Crystal  Space group  Case  Theory  Result
AgCr₂O₄  Pnma, orthorhombic  -  ML-r²SCAN  size of the spin polarisation at Fermi level 100.0 %
CoBiTeO₆  P3̄1c, trigonal  -  ML-r2SCAN+U  Curie Weiss temperature -19 K
YAl₇Si₃Pt₅W₉  P4mm, tetragonal  -  ML-r²SCAN  bulk over shear modulus 1.94
YMgInTe₃  Cmcm, orthorhombic  -  ML-r2SCAN + spin-orbit coupling  valence spin splitting 0.00 meV
NaZn₂InS₄  I4̄2m, tetragonal  -  ML-r2SCAN shifted to the HSE06 gap  Abbe number 13.5
AsS₂  P2₁, monoclinic  -  ML-r2SCAN+rVV10  electron density of states mass 1.14 m_e
Ba6SbAs3  P21/m  at 300 K  ML-r2SCAN+rVV10  frequency below which heat is carried (90%) 78 cm-1
YLaNiCu  Amm2  -  ML-r²SCAN  density 6.56 g/cm³